{"compound": "Ca2In on CdSe(0001)", "method": "ML-r²SCAN", "specific interface energy γi [J/m²]": -2.46}
{"compound": "CaMg₂ on top of silicon(111), with interfacial Sb", "method": "ML-r²SCAN", "specific interface energy γi [J/m²]": -0.12}
{"compound": "YIr2 on SiGe(110)", "method": "ML-r²SCAN", "specific interface energy γi [J/m²]": 0.09}
{"compound": "VPd2 on GaN(10-10)", "method": "ML-r²SCAN", "specific interface energy γi [J/m²]": 1.41}
{"compound": "TiPdGe on top of cadmium sulfide (0001)", "method": "ML-r²SCAN", "specific interface energy γi [J/m²]": -0.01}
{"compound": "NbAu₂ on top of 4H-SiC(000-1)", "method": "ML-r²SCAN", "specific interface energy γi [J/m²]": 1.78}
{"compound": "zirconium monosilicide on top of AlGaN₂(000-1)", "method": "ML-r²SCAN", "specific interface energy γi [J/m²]": 0.64}
{"compound": "ScNi2 on Cd2SeTe(001)", "method": "ML-r²SCAN", "specific interface energy γi [J/m²]": 0.06}
{"compound": "AuPb2 on AlGaAs2(001)", "method": "ML-r²SCAN", "specific interface energy γi [J/m²]": 0.71}
{"compound": "TiOs on top of AlGaN₂(10-10)", "method": "ML-r²SCAN", "specific interface energy γi [J/m²]": 1.51}
{"compound": "dicobalt silicide on top of cadmium sulfide (000-1)", "method": "ML-r²SCAN", "specific interface energy γi [J/m²]": 1.37}
{"compound": "RuGa on top of N-terminated diamond(110)", "method": "ML-r²SCAN", "specific interface energy γi [J/m²]": 5.01}
{"compound": "Ni2Ge on Si(111), with segregated W", "method": "ML-r²SCAN", "specific interface energy γi [J/m²]": 0.33}
{"compound": "AuGa on InAlP2(110)", "method": "ML-r²SCAN", "specific interface energy γi [J/m²]": 0.64}
{"compound": "yttrium dodecaboride on top of 6H-SiC(000-1)", "method": "ML-r²SCAN", "specific interface energy γi [J/m²]": 1.58}
{"compound": "zirconium monoarsenide on top of zinc telluride (110)", "method": "ML-r²SCAN", "specific interface energy γi [J/m²]": 0.70}